Calculated results with some random noise added

zinc-blende ZnS, V_Zn-H_i complex / approximate HSE06 / neutral complex dissociation energy 3.32 eV
monoclinic HfO2, In on Hf's site next to Si on Hf's site / approximate HSE06 (remark: the host may rearrange around In_Hf–Si_Hf(+1)) / +1/0 level, VBM-referenced 0.09 eV
β-Ga2O3, nearest-neighbor pair of hafnium on the gallium site and germanium at a gallium site / approximate HSE06 / complex binding energy for total charge +2 -0.18 eV
silicon, Zn on Si's site next to interstitial H / approximate HSE06 / transition level above valence band (0/-1) -0.34 eV
Hf0.5Zr0.5O2 in hafnia's polar orthorhombic form, with Hf and Zr in alternate (001) planes, aluminum in place of one zirconium atom paired with a tantalum atom occupying a hafnium site / approximate HSE06 (remark: some electrons of Al_Zr–Ta_Hf(-3) may be the host's own) / -2/-3 level relative to the VBM 5 eV
rhombohedral LaAlO3, Si substituting for Al and a vacancy on the O sublattice on neighbouring sites / approximate HSE06 / charge-neutral pair binding energy 0.3 eV
4H-SiC, S_C-V_C pair / approximate HSE06 / binding energy with the Fermi level at the conduction band's bottom 2.06 eV
wurtzite ZnO (space group P63mc), H_i interstitial beside Sn on the Zn site / approximate HSE06 (remark: Sn_Zn–H_i(+3) is lower with its parts further apart) / distance of the +3/+1 level below the conduction band 0.94 eV
hexagonal GaN, Mg_Ga-S_N pair / approximate HSE06 / fixed-charge binding energy (q = 0) 0.4 eV
2H-MoS2 (space group P63/mmc), complex of N substituting for S and the N_S substitutional defect at nearest-neighbour separation / approximate HSE06 / association energy for N_S(0) + N_S(0) → N_S–N_S(0) 0.49 eV
cuprite Cu2O, complex of Cl on the O site and a H atom at an interstitial site / approximate HSE06 (remark: the host may rearrange around Cl_O(-1)) / fixed-charge binding energy for Cl_O(-1) + H_i(0) → Cl_O–H_i(-1) 1.26 eV
wurtzite AlN, first-neighbour pair formed by the Al vacancy and Hf on the Al sublattice / approximate HSE06 (remark: v_Al can rearrange into a lower defect) / binding energy (positive if they attract) (Fermi level at mid-gap) 2.06 eV
zinc-blende GaAs, single Li interstitial paired with Si at a site normally held by As at nearest-neighbour distance / approximate HSE06 / binding energy in the neutral charge state 1.71 eV
low quartz (SiO2), aluminum at a silicon site / approximate HSE06 / transition level above valence band (+1/0) 0.8 eV
GaP (space group F-43m), migration of interstitial Co, zinc-blende, charge 0, unpaired electrons: 1 / approximate HSE06 (remark: The search reached its limit of time before it had tried every likely hop, so a lower path is likelier than usual) / diffusion barrier (in all three dimensions) 0.3 eV
hexagonal La2O3, Hf substituting for La next to the Zr-on-La substitution / approximate HSE06 / charge-conserving binding energy for Hf_La(+1) + Zr_La(-1) → Hf_La–Zr_La(0) 1.11 eV
cubic In2O3, single Ge atom replacing In and Sn substituting for In side by side / approximate HSE06 / binding energy for all-neutral constituents -0.44 eV
WS2, Al_i, q = +1, bulk 2H / approximate r2SCAN (remark: r2SCAN's barrier changed by -0.12 eV from the smaller supercell to the larger, so it may not be converged in the cell's size) / migration barrier (within the (0 0 1) plane) 1.89 eV
tetragonal SrTiO3, magnesium in place of one titanium atom paired with niobium substituting for titanium / approximate HSE06 (remark: sensitive to the host's soft mode; the perfect host can distort, which the reference lacks) / binding energy evaluated at mid-gap -0.2 eV
diamond, C atom at an interstitial site / approximate HSE06 / transition level above valence band (+1/0) 1.06 eV
BN (space group P63/mmc), diffusing Au interstitials carrying total charge -1, hexagonal / approximate r2SCAN / rate-limiting migration barrier (within the (0 0 1) plane) 0.24 eV
zircon-type HfSiO4, vacancy of O next to a vacancy of O / approximate HSE06 / complex binding energy for total charge -2 0.71 eV
2H-WSe2 (space group P63/mmc), one H atom in an interstitial position immediately neighbouring a vacant W site / approximate HSE06 / binding energy for v_W(0) + H_i(+1) → v_W–H_i(+1) 0.43 eV
α-Al2O3 (space group R-3c), Y_Al-H_i complex / approximate HSE06 / binding energy (positive if they attract) (between neutral defects) -0.13 eV
monoclinic ZrO2, Ge on Zr's site next to Nb on Zr's site / approximate HSE06 / transition level above valence band (+2/+1) 0.63 eV
hexagonal tantalum nitride (space group #187), vacancy-mediated vanadium diffusion on the Ta sublattice, WC-type / approximate r²SCAN / ΔE_m for migration in the (0 0 1) plane 3.26 eV
InP, substitutional S on the P sublattice diffusing with a P vacancy [0], zinc-blende / approximate r2SCAN / hopping barrier for long-range diffusion (in all three dimensions) 1.93 eV
rutile GeO2, As_Ge-F_O complex / approximate HSE06 / transition level above valence band (+2/0) 2.85 eV
Y3Al5O12 (space group Ia-3d), Zr migration by the interstitial mechanism, garnet, charge +4 / approximate r2SCAN (remark: In r2SCAN a form with the displaced host atom further from the guest, or the host further rearranged, lies up to 0.2 eV below the lowest compact form) / long-range migration barrier (in all three dimensions) 1.69 eV
zinc-blende AlAs, Be on Al's site next to a vacancy of As / approximate HSE06 / ε(0/-1) − E_V 1.19 eV
zircon-type ZrSiO4, La at a site normally held by Zr with H at an interstitial site as its nearest neighbour / approximate HSE06 / E(0/-2) − E_VBM 5.46 eV
zinc-blende SiGe (space group F-43m), nearest-neighbor pair of a missing Ge atom and As in place of one Si atom, an ordered alloy / approximate HSE06 (remark: As_Si–v_Ge(0) can rearrange into a lower defect; As_Si–v_Ge(-1) can rearrange into a lower defect) / 0/-1 charge-state transition energy above the VBM 0.49 eV